The numbers that follow are not calculations or measurements: all are machine-learned estimates of what the specified method would give. Some random noise has been added.

The ML-r²SCAN number for the segregation energy (best interface site versus semiconductor bulk, negative values favour pile-up) of substitutional Ga on the Si site at the interface of Si(110) with an overlayer of Nb3Ga2 (relaxed from COD 1523839) (remark: an idealized interface) is -0.62 eV.
The entry for the Ta–Sb complex (TaBe–SbBe) in wurtzite beryllia (P6₃mc) records the ML-HSE06 binding energy (positive if they attract) (between neutral defects) as -0.16 eV.
In ML-HSE06, the binding energy (positive if they attract) (between neutral defects) associated with the V_Ce-Ca_Ce associate in fluorite CeO2 is -0.75 eV.
If ML-HSE06 is used for In substituting for Te and an added Li atom on top of the layer on neighbouring sites in 1L-MoTe2, the resulting neutral-pair binding energy is 1.7 eV.
For the relaxed separation work (lower of the values for leaving the impurity on the film or on the substrate) of the Rh(111)-on-β-gallia-type Ga2O3(100) interface carrying an amount of H equivalent to 0.39 ML (remark: this method failed a lab check: a work of adhesion's change between two substrates), ML-r2SCAN+rVV10 yields about 0.66 J/m².
In the case of Mn on Si's site next to Ru on Si's site in diamond cubic Si (Fd-3m), the pair binding energy for neutral defects (> 0 is attractive) from ML-HSE06 is 1.56 eV.
The ML-r²SCAN functional places the relaxed separation energy per unit area for a layer of Cu(111) on a substrate of Ta3N5(011) with 8.9e14 Cl atoms per square centimetre sandwiched between them (remark: not checked against measurements) at 0.3 J/m².
The ML-HSE06 prediction for the binding energy E$_{b}$ for neutral pair from neutral constituents (energy cost of separating the pair) of substitutional Sr complexed with Hf in an interstitial position in diamond-cubic Ge (Fd$\bar{3}$m, cubic) is about 2.36 eV.
Based on ML-HSE06, the binding energy (positive means attraction) for neutral pair from neutral constituents for Mg on Ge's site next to Y on Ge's site in diamond-cubic Ge (Fd-3m) is estimated at 1.86 eV.
ML-HSE06 complex binding energy (energy cost of separating the pair) for neutral pair from neutral constituents for Te on Si's site next to interstitial H in diamond cubic Si (Fd-3m): 0.64 eV.
